| Formula | Space group | System | Theory | E$_{form}$ [eV] |
|---|---|---|---|---|
| cubic Mg$_{3}$Ru$_{2}$Y$_{18}$ | Fd-3m, cubic | neutral V$_\text{Y}$, at the Y-rich extreme | ML-r2SCAN | 1.3 |